Machine-learning estimates, not calculations

Within ML-HSE06 hybrid DFT, the B-Sn pair (BSi–SnSi) in 4H-carborundum is found to have a pair binding energy (neutral pair from neutral constituents, energy cost of separating the pair) of 0.24 eV.
Within estimated HSE06 hybrid DFT, the Sn-Ta pair (SnGa–TaZn) in indium gallium zinc oxide (InGaZnO4) (space group P2/m) (an ordered alloy) is found to have a pair binding energy (neutral pair from neutral constituents, energy cost of separating the pair) of -0.23 eV.
The vacancy-Li pair (V(Zn)–Li(i)) in B4 zinc monoxide was studied in estimated HSE06 hybrid DFT, where its pair binding energy (neutral pair from neutral constituents, energy cost of separating the pair) equals 3.62 eV.
Within ML-estimated HSE06 hybrid DFT, the As-vacancy pair (AsO–VO) in cubic scandium sesquioxide (space group Ia-3) is found to have a pair binding energy (neutral pair from neutral constituents, energy cost of separating the pair) of 2.55 eV.
The Ag-F pair (AgSi–FO) in alpha-quartz silicon(IV) oxide was studied in ML-HSE06 hybrid DFT, where its pair binding energy (Ag(Si)^3- + F(O)^+ → (Ag(Si)–F(O))^2-, energy cost of separating the pair) equals 4.65 eV.
Within surrogate HSE06 hybrid DFT, the Cl-Ni pair (Cl(N)–Ni(i)) in wurtzite aluminium nitride is found to have a pair binding energy (neutral pair from neutral constituents, energy cost of separating the pair) of 0.83 eV.
Within ML-estimated HSE06 hybrid DFT, Lu on Si's site next to Y on Si's site in beta-Si3N4 (space group P63/m) is found to have a pair binding energy (Lu(Si)^- + Y(Si)^- → (Lu(Si)–Y(Si))^2-, energy cost of separating the pair) of -0.55 eV.
The Li-Cl pair (Li(Al)–Cl(i)) in alpha-aluminum(III) oxide was studied in ML-HSE06 hybrid DFT, where its pair binding energy (Fermi energy at mid-gap, energy cost of separating the pair) equals 1.03 eV.
Re on Ga's site next to S on As's site in zinc-blende GaAs (space group F-43m) was studied in estimated HSE06 hybrid DFT, where its pair binding energy (neutral pair from neutral constituents, energy cost of separating the pair) equals 0.82 eV.
Within ML-estimated HSE06 hybrid DFT, the B-Cu pair (BBe–CuBe) in wurtzite beryllium monoxide (space group P6_3mc) is found to have a pair binding energy (Fermi energy at mid-gap, energy cost of separating the pair) of 1.03 eV.
A vacancy of Ga next to interstitial O in β-Ga2O3 (space group C2/m) was studied in surrogate HSE06 hybrid DFT, where its pair binding energy (V(Ga)^+ + O(i)^+ → (V(Ga)–O(i))^2+, energy cost of separating the pair) equals 1.82 eV.
Within ML-estimated HSE06 hybrid DFT, Zn on Ge's site next to a vacancy of O in rutile GeO2 (space group P42/mnm) is found to have a pair binding energy (Zn(Ge)^- + V(O)^2+ → (Zn(Ge)–V(O))^+, energy cost of separating the pair) of 1.75 eV.
Within surrogate HSE06 hybrid DFT, the P-Zr pair (PS–ZrMo) in molybdenite (moly disulfide) (space group P6_3/mmc) is found to have a pair binding energy (neutral pair from neutral constituents, energy cost of separating the pair) of 0.17 eV.
Within ML-estimated HSE06 hybrid DFT, W on Zn's site next to interstitial Be in zinc-blende ZnS (space group F-43m) is found to have a pair binding energy (neutral pair from neutral constituents, energy cost of separating the pair) of 1.48 eV.
C on O's site next to interstitial Cr in monoclinic HfO2 (space group P21/c) was studied in ML-estimated HSE06 hybrid DFT, where its pair binding energy (C(O)^2- + Cr(i)^+ → (C(O)–Cr(i))^-, energy cost of separating the pair) equals 1.63 eV.
The Cd-W pair (CdLa–WLa) in rhombohedral lanthanum aluminium oxide (space group R-3c) was studied in surrogate HSE06 hybrid DFT, where its pair binding energy (neutral pair from neutral constituents, energy cost of separating the pair) equals 3.83 eV.